This document contains no calculations or measurements, only machine-learned estimates of what each named method would give. Some random noise has been added.

System: Co on Si's site next to interstitial Cu in zinc-blende SiGe (F-43m, an ordered alloy); functional: surrogate HSE06; binding energy (positive if they attract) (between neutral defects): 2.3 eV.
For substitutional tellurium at the junction of Y0.8Sr0.2O1.4 and Si(001) (remark: an idealized interface; a learned potential made the glass), surrogate r2SCAN gives the minimum segregation energy (interface minus semiconductor interior, at the most favourable site) as -0.7 eV.
Result for Fe on Ge's site next to Nb on Ge's site in diamond-cubic Ge (Fd-3m), surrogate HSE06 level, binding energy Eb for neutral defects (energy cost of separating the pair): 2.1 eV.
Next is a defect pair of an antimony dopant on a scandium site and a palladium dopant on a scandium site in C-type scandia, where surrogate HSE06 puts the binding energy Eb for neutral defects (energy released on pairing) at 1.8 eV.
For reference, the surrogate r2SCAN+rVV10 relaxed separation work (lower of the values for leaving the impurity on the film or on the substrate) for Cd(0001) on B-ended HfB2(0001) with carbon at 9.8 atoms per nm² trapped beneath the film (remark: this method has passed no lab check, and failed one on pairs that react) is 1.03 J m⁻².
Surrogate HSE06 total association energy (energy released when the vacancy and all dopants come together, all species neutral) for a vacancy decorated with two Zn and one As on adjacent substitutional sites in diamond-cubic Ge (Fd-3m): 3.70 eV.
At the surrogate HSE06 level, the binding energy of the complex for neutral defects (positive if bound) for an arsenic-for-germanium substitution complexed with a magnesium-for-silicon substitution in zincblende Si0.5Ge0.5 (ordered alloy structure) is 2.3 eV.
The surrogate r2SCAN functional places the interfacial segregation energy for an interface between V3Ge and Si(111) containing nitrogen occupying one Si site (remark: an idealized interface) at -3.6 eV.
The relaxed work of separation (impurity left on the energetically preferred surface) obtained with surrogate r2SCAN+rVV10 for a film of Al(001) on Al-ended AlB2(0001) with chlorine at a dose of 2.1e14 cm^-2 at the interface (remark: this method has passed no lab check, and failed one on pairs that react) is 1.2 J m⁻².
If surrogate HSE06 is used for the Ag$_{\mathrm{i}}$–Al$_{\mathrm{i}}$ pair in diamond-cubic germanium (Fd-3m), the resulting association energy for neutral pair from neutral constituents (energy released on pairing) is 0.9 eV.
The binding energy of the complex for neutral pair from neutral constituents (energy released on pairing) for Ni_Si–Pd_i in diamond cubic Si, according to surrogate HSE06, is about 1.8 eV.
Within surrogate r2SCAN, the relaxed separation work (lower of the values for leaving the impurity on the film or on the substrate) for a layer of TiN(001) on a substrate of rock salt-type TaN(001) with 3.9e14 atoms/cm² of boron sandwiched between them (remark: not checked against measurements) comes to about 1.7 J m⁻².
We report the surrogate HSE06 E_bind (neutral defects, positive means attraction) for a nearest-neighbor Be_{Si}–Ti_{Si} pair in diamond cubic Si as 1.11 eV.
